Rough figures, taken from calculations and perturbed at random

[approximate HSE06] wurtzite GaN (P63mc), Ge on Ga's site next to Mn on Ga's site: binding energy of the complex ((Ge_Ga-Mn_Ga)[+] from Ge_Ga[+] + Mn_Ga[0], positive if bound) = 0.04 eV
[approximate HSE06] alpha-quartz silicon(IV) oxide, O-P pair (O_i–P_Si): binding energy of the complex ((P_Si-O_i)[-] from P_Si[+] + O_i[2-], positive if bound) = 3.23 eV
[approximate HSE06] α-aluminium oxide (R-3c), Y-Y pair (Y_Al–Y_Al): binding energy of the complex ((Y_Al-Y_Al)[+] from Y_Al[0] + Y_Al[+], positive if bound) = 0.19 eV
[approximate HSE06] orthorhombic hafnium dioxide (Pca21), La-F pair (La_Hf–F_O): binding energy of the complex ((F_O-La_Hf)[0] from F_O[+] + La_Hf[-], positive if bound) = 0.04 eV
[approximate HSE06] 4H-carborundum, P-Al pair (P_C–Al_Si): binding energy of the complex ((Al_Si-P_C)[0] from Al_Si[-] + P_C[+], positive if bound) = 0.59 eV
[approximate HSE06] aluminium nitride, Ti-Be pair (Ti_Al–Be_Al): binding energy of the complex ((Be_Al-Ti_Al)[-] from Be_Al[-] + Ti_Al[0], positive if bound) = 0.04 eV
[approximate HSE06] elemental silicon, Pt-As pair (Pt_Si–As_Si): binding energy of the complex ((As_Si-Pt_Si)[-] from As_Si[+] + Pt_Si[-] + e⁻, positive if bound) = 0.97 eV
[approximate HSE06] zinc-blende GaAs (F-43m), As on Ga's site next to Zn on Ga's site: binding energy of the complex ((As_Ga-Zn_Ga)[0] from As_Ga[+] + Zn_Ga[-], positive if bound) = 0.35 eV
[approximate HSE06] beta-trisilicon tetranitride, vacancy-Ti pair (V_Si–Ti_Si) (remark: the host may rearrange around Ti_Si–v_Si(-1); Ti_Si–v_Si can rearrange into a lower defect; v_Si can rearrange into a lower defect): binding energy of the complex ((Ti_Si-V_Si)[-] from Ti_Si[0] + V_Si[-], positive if bound) = 0.12 eV